Surrogate-model predictions

Calculations on P42/mnm GeO2(100) on P63/mmc SrAgP(10-10) with surrogate r2SCAN+rVV10 yield a work of separation (WoS) of 0.7 J/m^2.
With surrogate r2SCAN+rVV10, we obtain for an I4/mmm Sr3Ti2O7(001)/F-43m AlSb(100) junction a work of separation (WoS) of 1.1 J/m^2.
Calculations on a Pnma Ni3B(010)/P63/mmc Zr(10-11) junction with surrogate r2SCAN+rVV10 yield a work of separation (WoS) of 5.1 J/m^2.
With surrogate r2SCAN+rVV10, we obtain for an Imma Ca3GeO(110)/P63/mmc InGaO3(0001) junction a work of separation (WoS) of 2.1 J/m^2.